Rough figures, taken from calculations and perturbed at random.

The approximate HSE06 with spin–orbit coupling shift in the Schottky barrier for electrons for Sn for Ge in the film (site 1, with 4 Ni and 2 Si as neighbours) at a contact of amorphous Ni0.50(Si,Ge)0.50 on Si0.5Ge0.5, sample 2 is 0.06 eV.
When the Ga-doped a-Ti0.50Si0.50/Si contact (sample 6, dopant on Si site 1 in the film, coordination 2 Ti + 4 Si) is treated with approximate r2SCAN (VASP, unrelaxed), the shift in the Schottky barrier for electrons is about 0.2 eV.
Modelling the antimony dopant replacing silicon at site 1 of atomic plane 3 (coordinated by 4 Si) at the interface between silicon and amorphous Ti0.50Si0.50, sample 17 with approximate HSE06 with spin–orbit coupling, one finds that the shift in the Schottky barrier for electrons is about -0.4 eV.
For Si-site As at the junction of amorphous Ti0.50(Si,Ge)0.50 with Si0.5Ge0.5 (sample no. 1, layer 2, site no. 1, local environment: 1 Ge, 3 Si), the shift in the Schottky barrier for electrons at the approximate r2SCAN (VASP, relaxed) level of theory is about -0.36 eV.
System: the P-doped a-Y0.33Si0.67/Si contact (sample 4, dopant on Si site 3 in the film, coordination 3 Y + 3 Si); functional: approximate r2SCAN (VASP, relaxed, k points: 4); shift in the Schottky barrier for electrons: -0.1 eV.
We consider the antimony dopant replacing silicon at site 1 of atomic plane 5 (coordinated by 4 Si) at the interface between silicon and amorphous Zr0.50Si0.50, sample 2, for which the approximate r2SCAN (Ansatz, unrelaxed, k points: 4, spin orbit: False) shift in the Schottky barrier for electrons is about -0.8 eV.
In approximate r2SCAN (VASP, relaxed, spin orbit: False), the shift in the Schottky barrier for electrons associated with the indium dopant replacing silicon at site 2 of atomic plane 3 (coordinated by 4 Si) at the interface between silicon and amorphous Ni0.50Si0.50, sample 3 is about 0.2 eV.
Next is a-Ti0.62(Si,Ge)0.38/Si0.5Ge0.5 contact sample no. 4 with Ga_Ge at film site no. 6 (7 Ti + 2 Si coordination), where approximate HSE06 (VASP, unrelaxed, k points: 2) puts the shift in the Schottky barrier for electrons at 0.05 eV.
Our approximate r2SCAN (Ansatz, unrelaxed) estimate of the shift in the Schottky barrier for electrons for sample 10 of the junction between amorphous Ti0.50(Si,Ge)0.50 and the underlying Si0.5Ge0.5 with one S atom in an interstice of the film (site 3, coordination shell of 3 Ti, 1 Ge and 3 Si) is about 0.14 eV.
Within the approximate r2SCAN (VASP, relaxed, spin orbit: False) approximation, the shift in the Schottky barrier for electrons for the In-doped a-Ti0.62Si0.38/Si contact (sample 2, dopant on Si site 8 in the film, coordination 8 Ti + 1 Si) takes the value 0.0 eV.
For the phosphorus dopant replacing silicon at site 3 of atomic plane 4 (coordinated by 4 Si) at the interface between silicon and amorphous Co0.50Si0.50, sample 2, the shift in the Schottky barrier for electrons expected from approximate HSE06 (VASP, unrelaxed) is about -1.19 eV.
Method: approximate HSE06 with spin–orbit coupling; property: shift in the Schottky barrier for electrons; structure: the Si/amorphous Ti0.50Si0.50 interface (sample 11) with Se in place of Si at site 3 of layer 1 (neighboring atoms: 6 Ti and 2 Si); value: 0.00 eV.
With approximate r2SCAN (Ansatz, on VASP's structure), the shift in the Schottky barrier for electrons for the Si/amorphous Y0.33Si0.67 interface (sample 3) with As in place of Si at site 3 of layer 1 (neighboring atoms: 1 Y and 4 Si) is -0.08 eV.
Approximate r2SCAN (VASP, relaxed, force limit: 0.01) shift in the Schottky barrier for electrons for the Si/amorphous Ti0.50Si0.50 interface (sample 23) with Sb in place of Si at site 4 of layer 2 (neighboring atoms: 2 Ti and 3 Si): -0.3 eV.
The value we adopt for the approximate HSE06 with spin–orbit coupling shift in the Schottky barrier for electrons of the boron dopant replacing silicon at site 4 of atomic plane 3 (coordinated by 4 Si) at the interface between silicon and amorphous Pt0.50Si0.50, sample 2 is 0.52 eV.
The predicted shift in the Schottky barrier for electrons for the antimony impurity occupying germanium site 3 in plane 5, surrounded by 2 Ge and 2 Si, at an amorphous Ti0.50(Si,Ge)0.50 contact on Si0.5Ge0.5 (sample 2), using approximate r2SCAN (VASP, relaxed, spin orbit: False), is -0.69 eV.
Within the approximate r2SCAN (VASP, relaxed) approximation, the shift in the Schottky barrier for electrons for substitutional Ga on Si site 10 (5 Pt neighbors) in the amorphous Pt0.50Si0.50 contact film on Si (sample 3) takes the value about -0.02 eV.
Density functional theory with approximate r2SCAN (VASP, relaxed) puts the shift in the Schottky barrier for electrons for the boron dopant replacing silicon at site 1 of atomic plane 5 (coordinated by 4 Si) at the interface between silicon and amorphous Ti0.50Si0.50, sample 14 at about 0.9 eV.
